Machine-learning estimates, not calculations

Compound, Method, Remark, Separation work [J m-2]
nickel monoaluminide (111) [Pm-3m] grown on CaZn2As2(0001) [P-3m1], surrogate r2SCAN+rVV10, this method failed a lab check: work of separation, 2.64
Imm2 Cu2SnTe3(010) on Aea2 Si2CN4(100), surrogate r2SCAN+rVV10, this method failed a lab check: work of separation, 0.39
Co2FeAl(110) [Fm-3m] grown on scandium trialuminide (111) [Pm-3m], surrogate r2SCAN+rVV10, -, 3.47
dinickel silicide (001) [Pnma] grown on VTc(111) [Pm-3m], surrogate r2SCAN+rVV10, -, 4.95
Pm-3n W(100) on R-3m Cs2O(0001), surrogate r2SCAN+rVV10, this method failed a lab check: work of separation, 0.61
strontium pyroborate (001) [P21/c] grown on lanthanum zirconate (110) [Fd-3m], surrogate r2SCAN+rVV10, -, 1.16
copper zinc germanium selenide (001) [I-42m] grown on hafnium oxide (001) [P42/nmc], surrogate r2SCAN+rVV10, -, 0.44
P6/mmm HfB2(10-11) on Cmcm ScGe(111), surrogate r2SCAN+rVV10, -, 2.4